# Machine-learning estimates

SrBa₂Ge₂ [P4/mbm, tetragonal] by ML-r²SCAN -> modulus of rigidity (G) 18 GPa
TaCuF₈ [P2₁/m, monoclinic] by ML-r2SCAN+rVV10 -> estimated VBM–CBM gap 1.7 eV